Na3InP2 (No. 14), Ni atom occupying a Na lattice site (Ni(Na)) / ML-r2SCAN with HSE06 band edges (remark: further charges may be stable) / (0/-1) CTL above the VBM: 1.32 eV